ML estimates (not first-principles results):

1. ZrTi3O8 (space group P2), (101) surface: an ML model of the study of adsorption in HSE06 (starting from r2SCAN's structures) E_ads(F) from HSE06 1.25 eV
2. tetragonal As₃Ir₃Mo₁₃Pd₁₃(110) slab (space group P4/mmm, tetragonal): ML-r2SCAN r²SCAN adsorption energy of O -1.21 eV
3. K6GaO8 (space group Fm-3m), (311) surface: ML-r2SCAN adsorption energy of CH₃ calculated with the r²SCAN functional -0.41 eV
4. trigonal AuCu₂Th₃(0001) slab (space group P3̄m1, trigonal): an ML model of the study of adsorption in HSE06+D4 (starting from r2SCAN's structures) OH adsorption energy (HSE06+D4) -2.02 eV
5. brownmillerite barium indium oxide(110) slab: an ML model of the study of adsorption in HSE06 (starting from r2SCAN's structures) E_ads(H) from HSE06 -1.14 eV
6. tetragonal GaIn₅La₃Mg₂Rh₂(210) slab (space group P4/mbm, tetragonal): ML-RPBE ΔE_N (RPBE) -0.61 eV
7. tetragonal AsPt₃Ta₂(001) slab (space group P4/nmm, tetragonal): ML-r2SCAN r²SCAN adsorption energy of S 0.09 eV
8. orthorhombic SeZr₂(100) slab (space group Pnnm, orthorhombic): ML-BEEF-vdW, on RPBE's structures energy of adsorption E_ad of hydrogen at the BEEF-vdW level -1.14 eV
9. monoclinic Au₃Ca₆Fe₂Ir₆Sn₃(131̄) slab (space group C2, monoclinic): ML-RPBE ΔE_H (RPBE) -0.70 eV
10. cubic MgSe₄Zn₃(100) slab (space group P4̄3m, cubic): ML-BEEF-vdW, on RPBE's structures OOH adsorption energy (BEEF-vdW) 4.02 eV
11. trigonal C₂NNb₃Zn₃(011̄1) slab (space group P3m1, trigonal): ML-RPBE ΔE_CO* (RPBE) -1.21 eV
12. rhombohedral Fe₃GeSr₂(011̄2) slab (space group R3̄m, rhombohedral): ML-RPBE ΔE_C (RPBE) 1.72 eV
13. TbZrPd4 (space group Pm-3m), (111) surface: ML-RPBE ΔE_O (RPBE) -1.28 eV
14. monoclinic Au₂GeMgS₃Se(130) slab (space group Cm, monoclinic): an ML model of the study of adsorption in HSE06 (starting from r2SCAN's structures) E_ads of CO (HSE06) -0.52 eV
15. MgNaSb (space group F-43m), (100) surface: ML-RPBE ΔE_CO* (RPBE) -0.10 eV
16. ZrRu2O7 (space group P21/c), (10-1) surface: ML-RPBE ΔE_NH* (RPBE) 0.84 eV